These calculated values have been blurred a little, so none is exact.

For a system consisting of the complex formed by nitrogen at the phosphorus position and a phosphorus monovacancy in zinc-blende GaP (remark: N_P–v_P can rearrange into a lower defect; v_P can rearrange into a lower defect), the approximate hybrid DFT (HSE06) binding energy (positive if they attract) (Fermi level at the valence band's top) is 0.3 eV.
Approximate hybrid DFT (HSE06) metastable transition level below conduction band (0/-1) for the complex formed by calcium at the hafnium position and tantalum at the hafnium position in monoclinic HfO2 (P21/c): 4.88 eV.
In the approximate hybrid DFT (HSE06) description of the complex formed by indium at the tin position and interstitial hydrogen in rutile SnO2 (P42/mnm), the binding energy (positive if they attract) (between neutral defects) is 2.5 eV.
[approximate DFT (r2SCAN)] The segregation energy at the deepest site for Os in the Ir matrix (T = 400 K) is -0.3 eV.
For the Al0.625Ga0.375As0.8125P0.1875–AlGaAs (6.25% Al) heterointerface on a (110) GaAs substrate, the electron barrier from the first layer into the second expected from approximate HSE06+SOC is about -0.14 eV.
The approximate hybrid DFT (HSE06) number for the binding energy (positive if they attract) (between neutral defects) of the complex formed by nitrogen at the oxygen position and interstitial hydrogen in HfO2 (Pca21) is about 4.9 eV.
The approximate hybrid DFT (HSE06) data give the metastable transition level below conduction band (+3/+2) for S on O's site next to interstitial H in β-Ga2O3 (C2/m) as about 2.7 eV.
Applied to the complex formed by aluminum at the hafnium position and nitrogen at the oxygen position in monoclinic HfO2 (P21/c), approximate hybrid DFT (HSE06) gives the binding energy (positive if they attract) (between neutral defects) as about 2.1 eV.
Turning to P-1 Bi4O7(010) on R-3m RbDyS2(0001) (remark: 4f levels left out), the approximate r2SCAN+rVV10 with HSE06 band edges conduction offset (film less substrate) amounts to -1.5 eV.
Estimated hole barrier for Pnma Pt3Ge2(001) on P4/nmm Bi2OS2(001) (remark: this method failed a lab check: a barrier's change between two metals on one substrate) (approximate r2SCAN+rVV10 with HSE06 band edges): about 1.49 eV.
The approximate r2SCAN+rVV10 with HSE06 band edges prediction for the electron barrier from the lower sheet into the upper of a vertical CaFI/ZrNI heterostructure of monolayers is about 2.4 eV.
With exchange and correlation described by approximate DFT (r2SCAN), the upper bound on the migration barrier (in all three dimensions) for Ru migration by the interstitial mechanism in HfSiO4 (I41/amd, zircon-type, charge +2) (remark: At the highest saddle the closed shell isn't the lowest electronic state; If the spin changes on the way, to 2 unpaired electrons, the barrier in r2SCAN could be as low as 1.84 eV; If the spin changes on the way, to 2 unpaired electrons, the barrier in HSE06 could be as low as 1.96 eV) is 4.5 eV.
As for the Si0.5Ge0.5/Ge(001) interface containing Cu interstitials (0.78×10¹⁴ per cm²) (remark: another sort of site lies lower; the alloy is an ordered stand-in), the segregation energy (from the interior of Ge) with approximate DFT (r2SCAN) comes out at about -0.37 eV.
System: R-3c Ga2O3(01-12) on Fm-3m ZrO2(110); functional: approximate r2SCAN+rVV10 with HSE06 band edges; valence offset (film less substrate): about -1.02 eV.
Our approximate DFT (r2SCAN) estimate of the energy relative to the main interface site (in place of Si, in the sixth atomic layer of Si) for carbon occupying Ge or Si lattice sites at the interface of Si0.75Ge0.25 on (001)-oriented silicon (1.69×10¹⁴ per cm²) (remark: the alloy is an ordered stand-in) is 0.04 eV.
[approximate r2SCAN+rVV10] The work of separation for the cubic NbIr3(110)/cubic HfC(100) interface is about 3.67 J/m².
Q: What is the approximate r2SCAN (Ansatz, on VASP's structure, spin orbit: False) segregation energy from the bulk for In for Si in plane 1 (site 1, with 3 Ti, 2 Ge and 1 Si as neighbours) at a contact of amorphous Ti0.62(Si,Ge)0.38 on Si0.5Ge0.5, sample 3? A: about -0.96 eV.
